Estimated by a model fitted to DFT

CoAl(111)/hexagonal NbN(101̄0) interface by ML-estimated r2SCAN+rVV10 -> separation work 3.3 J/m^2